These calculated values have been blurred a little, so none is exact

monoclinic HfO2, Ta-on-Hf substitution adjacent to interstitial H by approximate HSE06 -> +2/0 charge-state transition energy above the VBM 3.98 eV
monoclinic ZrO2 [P21/c], first-neighbour pair formed by a single Cl atom replacing O and O at an interstitial site by approximate HSE06 -> +1/-1 level relative to the VBM 2.88 eV
HfZrO4 [Pc], first-neighbour pair formed by H at an interstitial site and Al on the Zr sublattice, an ordered alloy by approximate HSE06 -> +1/0 level relative to the VBM 0.44 eV
alpha-Al2O3, Si on Al's site next to Ti on Al's site by approximate HSE06 -> transition level above valence band (+2/+1) 3.87 eV
α-quartz SiO2 [P3221], C on O's site next to a vacancy of O by approximate HSE06 (remark: the host may rearrange around C_O–v_O(+4); C_O–v_O(+4) may not be converged; C_O–v_O(+2) has rearranged away from the named sites; the host may rearrange around C_O–v_O(+2); a lower state of C_O–v_O(+2) may be missing; C_O–v_O(+2) may not be converged) -> position of the +4/+2 level above the VBM 0.61 eV
2H-WS2 [P63/mmc], nearest-neighbour configuration of Mo occupying one W site and one C atom in place of a host S atom by approximate HSE06 -> location of ε(-1/-2) above the valence band edge 1.51 eV
zinc-blende GaAs, O_As-Se_As complex by approximate HSE06 (remark: the host may rearrange around O_As–Se_As(0)) -> +2/0 charge-state transition energy above the VBM 0.06 eV
wurtzite GaN, C at a N site next to In on the Ga site by approximate HSE06 (remark: C_N–In_Ga(+5) may not be converged) -> thermodynamic +5/+3 level above the valence band 0.08 eV
BN [F-43m], complex of the Mg-on-B substitution and Be substituting for B at nearest-neighbour separation by approximate HSE06 -> 0/-1 thermodynamic level (from VBM) 0.85 eV
periclase (MgO), Al_Mg-B_Mg complex by approximate HSE06 (remark: Al_Mg–B_Mg(-1) has rearranged away from the named sites; Al_Mg–B_Mg can rearrange into a lower defect) -> position of the +1/-1 level above the VBM 5.44 eV
hexagonal La2O3, interstitial H atom directly beside H at an interstitial site by approximate HSE06 -> thermodynamic +2/0 level above the valence band 3.55 eV
β-Si3N4 [P63/m], Ge in place of one Si atom next to Hf substituting for Si by approximate HSE06 -> transition level above valence band (0/-2) 4.19 eV